Estimated by a model fitted to DFT

crystal & symmetry & system & theory & binding energy (positive if they attract) (B_Hf(-1) + W_Hf(-1) → B_Hf–W_Hf(-2)) [eV] \\
\hline
monoclinic HfO$_{2}$ & P2$_{1}$/c, monoclinic & B$_{Hf}$–W$_{Hf}$ center & estimated HSE06 hybrid DFT & 0.18 \\